We used a machine-learned model to estimate what the named method would give for every value below; these are not calculations or measurements. Some random noise has been added.

Here the binding energy (positive if they attract) (between neutral defects) for the selenium-arsenic pair (Se_O–As_La) in A-La2O3 is given by ML-hybrid DFT (HSE06) as about 0.1 eV.
Evaluating the pair binding energy for neutral defects (isolated defects minus complex) for Ba on Ge's site next to Ta on Si's site in zinc-blende SiGe (F-43m, an ordered alloy) with ML-hybrid DFT (HSE06) gives about 3.3 eV.
For a Cl–Cl defect pair (Cl_i–Cl_i) in tetragonal strontium titanate, the binding energy E_b (positive = bound) for neutral defects expected from ML-hybrid DFT (HSE06) is 0.7 eV.
When an interstitial zirconium atom adjacent to an interstitial nickel atom in sinoite (disilicon dinitride oxide) is treated with ML-hybrid DFT (HSE06), the pairing energy for neutral defects (positive if bound) is about 2.09 eV.
Estimated relaxed work of separation for the NiAl(110)/C40-type VSi₂(112̄1) interface after the addition of B at 1/2 monolayer coverage (remark: this method has passed no lab check, and failed one on pairs that react) (ML-r2SCAN+rVV10): about 2.99 J/m2.
The value we adopt for the ML-DFT (r2SCAN) segregation energy (minimum dopant energy over interface sites minus its energy within the semiconductor) of a single Mn interstitial at the interface between CoSi (FeSi type) and Ge(100) (remark: an idealized interface) is -2.99 eV.
Turning to the NiAl(110)/MnP-type NiSi(111) stack with F at a dose of 1.8e14 cm^-2 between the layers (remark: this method has passed no lab check, and failed one on pairs that react), the ML-r2SCAN+rVV10 work of separation (relaxed separated slabs minus the joined interface, per unit area, with the impurity on its preferred side) amounts to 2.5 J/m2.
Next is the Bi_As–Cuᵢ center in zinc blende AsGa, where ML-hybrid DFT (HSE06) puts the binding energy (positive if they attract) (between neutral defects) at 0.3 eV.
The ML-hybrid DFT (HSE06) result for the complex binding energy for neutral pair from neutral constituents (energy released on pairing) of Cl on O's site next to interstitial Pt in tetragonal SrTiO3 (I4/mcm) is -0.2 eV.
The ML-DFT (r2SCAN) prediction for the interfacial dopant segregation energy of Mn at an interstitial site at the junction of HfGe₂ and Si(100) (remark: an idealized interface) is -2.08 eV.
In ML-DFT (r2SCAN), the relaxed work of separation associated with Co(0001) deposited over Cl at a coverage of 0.61 ML on orthorhombic perovskite-type LaScO₃(100) (remark: not checked against measurements) is 1.0 J/m2.
The short answer is that the ML-hybrid DFT (HSE06) binding energy (neutral defects, energy cost of separating the pair) for the Cl_C-F_C associate in carbon (C) (Fd-3m) is 6.53 eV.
In ML-hybrid DFT (HSE06), the complex binding energy for neutral pair from neutral constituents (energy released on pairing) associated with the La_{N}-Mo_{Si} complex in sinoite (Si2N2O) is 3.1 eV.
The ML-hybrid DFT (HSE06) result for the binding energy (positive if they attract) (between neutral defects) of Bi on O's site next to interstitial Sc in alpha-SnO (P4/nmm) is 0.4 eV.
As for S on O's site next to Sb on O's site in monoclinic ZrO2 (P21/c), the binding energy (positive if they attract) (between neutral defects) with ML-hybrid DFT (HSE06) comes out at about 0.30 eV.
Density functional theory with ML-DFT (r2SCAN) puts the work of adhesion (energy per area to part the interface into relaxed surfaces, leaving the impurity where the energy is lower) for an overlayer of Rh(001) on In₂O₃(110) (bixbyite type) with C at a coverage of 2/3 ML at the buried interface (remark: not checked against measurements) at about 1.19 J/m2.
